SrZnSe2 [R3m], Se on Zn's site / ML-r2SCAN+rVV10 with HSE06 band edges (remark: further charges may be stable) / (0/−) charge transition level above the VBM 1.3 eV
Y6Hf9Zr12Bi20P8 [P-3m1, #164] / ML-r²SCAN / estimated band gap 0.0 eV
Ag(100)–1L MoTe2 interface / ML-r2SCAN+rVV10 with HSE06 band edges (remark: this method failed a lab check) / Ec − EF at the interface 0.5 eV
Y3V2Zn2Ga8Ni12 [I4/mcm, #140] / ML-r²SCAN / Drude plasma energy ħΩ_p 2.2 eV
ScSbTe3 [Pnma], (011) surface / ML-r²SCAN / surface energy 0.2 J/m2
Nb3WCr8 [P3m1] / ML-r²SCAN / estimated band gap 0.0 eV
stannite-type Cu2CdSnTe4, Li_Cd center / ML-HSE06 (remark: further charges may be stable) / (0/−) charge transition level above the VBM 0.0 eV
Cu2TiSn [P63/mmc], (0001) surface / ML-r²SCAN / work function φ 4.1 eV
P41212 SiO2(001) on Fm-3m InTe(100) / ML-r2SCAN+rVV10 (remark: this method failed a lab check) / work of separation (WoS) 1.1 J/m2
Ba2HfIrO6 [Fm-3m, #225] / ML-HSE06 / estimated band gap 0.1 eV
ZrTe [Pnma], (010) surface / ML-r²SCAN / work function φ 3.8 eV
Rb2Sr3I8 [P-1, #2] / ML-r2SCAN+rVV10 / effective mass of electrons 0.4 m_0
CaLa4Y [P4/mmm, #123], (203) face / an ML model of the study of adsorption in HSE06+D4 (starting from r2SCAN's structures) / H adsorption energy (HSE06+D4) -1.1 eV
face-centered tetragonal indium, dilute Pr dopant / ML-r²SCAN / dissolution energy from the elemental solute -1.7 eV
GeSe2 (germanium diselenide) [Pa-3, #205], (100) face / ML-r²SCAN / ΔE_O* (r2SCAN) 1.4 eV
Yb2Tl [Pnma, #62] / ML-r²SCAN / bulk modulus 36 GPa
Lu2O3(100) (Ia-3)/BaO(100) (Fm-3m) / ML-r2SCAN+rVV10 with HSE06 band edges / valence band offset of Lu2O3 with respect to BaO -1.4 eV
HfTiPd2Sn2 [Pm, #6] / ML-r²SCAN / optical dielectric constant calculated with r2SCAN 21
ordered Zr2Se3.75S1.25 [Cc, #9] / ML-G0W0 with spin-orbit coupling / estimated band gap 1.3 eV
Na2HoF5 [C222, #21] / ML-r²SCAN / shear elastic modulus 25 GPa
Li3F8·2H2O [P-1] / ML-HSE06 / ε∞ 2.1
Sr2HfMgZn3S8 [P1, #1] / ML-r²SCAN / effective mass of electrons 1.0 m_0
MgS1−xTex (x = 0.6875)/HgxCd1−xSe (x = 0.25) heterojunction grown on InAs(110) / ML-HSE06+SOC (remark: this method failed a lab check) / valence band offset of MgS0.3125Te0.6875 with respect to Hg0.25Cd0.75Se 0.0 eV
amorphous Sb49Ga7Te44 / ML-r2SCAN with HSE06's shift (remark: a learned potential made the glass; this method failed a lab check) / estimated Tauc optical gap 0.5 eV